Estimates for ideal, clean interfaces

Compound	Theory	Remark	W_sep [J/m²]
Ti(10-10)/NiSb(10-11) junction	ML-r2SCAN+rVV10	-	4.08
Im-3m Mo(110) on Pnma HfSi(001)	ML-r2SCAN+rVV10	-	3.96
Cd(0001) bonded to TiAl-terminated Ti3AlC(111)	ML-r2SCAN+rVV10	this method has passed no lab check, and failed one on pairs that react	2.16
P213 PdGa(100) on P21/m Zn3Mo2O9(101)	ML-r2SCAN+rVV10	this method failed a lab check: work of separation	0.64
AgInS2(101)/MgSiAs2(101) junction	ML-r2SCAN+rVV10	-	1.08
Zr(0001)/Ru(10-11) junction	ML-r2SCAN+rVV10	-	5.45
HfC(100)/MoP(10-11) junction	ML-r2SCAN+rVV10	-	2.7
Na(110) on MgWO4(010) (wolframite structure)	ML-r2SCAN+rVV10	this method failed a lab check: a work of adhesion's change between two substrates	0.56
R-3m NaInSe2(01-12) on Fd-3m Mg2GeO4(110)	ML-r2SCAN+rVV10	-	0.79
CoAl(110) on HfSi(111) (FeB structure)	ML-r2SCAN+rVV10	this method has passed no lab check, and failed one on pairs that react	3.17
Pnma YCuS2(100) on P-6m2 GaSe(0001)	ML-r2SCAN+rVV10	-	0.27
ThNi2(0001)/V2GaC(0001) junction	ML-r2SCAN+rVV10	-	5.15
Bi(0001) bonded to Nb2C(01−12)	ML-r2SCAN+rVV10	this method has passed no lab check, and failed one on pairs that react	1.89
Co2Si(101)/In2Si2O7(010) junction	ML-r2SCAN+rVV10	this method failed a lab check: work of separation	2.68
Rh(110)/Ir2Si(100) junction	ML-r2SCAN+rVV10	-	5.17
Ti2InN(0001)/ZnSnF6(01-12) junction	ML-r2SCAN+rVV10	this method failed a lab check: work of separation	4.18